crystal  symmetry  case  theory  remark  result
triclinic Bi4V2O11  P-1  molybdenum atom occupying a vanadium lattice site (Mo_V), at the chemical potential limit most favorable to the defect  ML-r2SCAN with HSE06 band edges  further charges may be stable  defect formation energy at mid-gap -0.5 eV
monoclinic Ca4Al2Si2O11  C2  dysprosium atom occupying an aluminum lattice site (DyAl), at the chemical potential limit most favorable to the defect  ML-r2SCAN with HSE06 band edges  further charges may be stable  defect formation energy at mid-gap 1.7 eV
monoclinic NaPbB5O9  P21/c  thallium atom occupying a lead lattice site (TlPb), at the chemical potential limit most favorable to the defect  ML-r2SCAN with HSE06 band edges  further charges may be stable  defect formation energy at mid-gap 0.2 eV
monoclinic trizinc diarsenate  P21/c  carbon atom occupying an oxygen lattice site (CO), at the chemical potential limit most favorable to the defect  ML-r2SCAN with HSE06 band edges  further charges may be stable  defect formation energy at mid-gap 4.2 eV
Zn2SiO4  Pbca  interstitial Cd  an ML model of the study of a defect (r2SCAN, against HSE06's band edges, with one trapped carrier's self-interaction removed)  further charges may be stable  defect formation energy at mid-gap under the most favorable growth conditions 1.2 eV
tetragonal CuMg2GaSe4  I-42m  aluminum atom occupying a magnesium lattice site (AlMg), at the chemical potential limit most favorable to the defect  ML-r2SCAN with HSE06 band edges  further charges may be stable  defect formation energy at mid-gap 0.1 eV
hexagonal CaAs  P-62m  nickel interstitial (Ni_i), at the chemical potential limit most favorable to the defect  ML-r2SCAN+rVV10 with HSE06 band edges  further charges may be stable  defect formation energy at mid-gap 1.3 eV
rhombohedral ZnAlAsS  R3m  silver atom occupying a sulfur lattice site (AgS), at the chemical potential limit most favorable to the defect  ML-r2SCAN with HSE06 band edges  further charges may be stable  defect formation energy at mid-gap 2.3 eV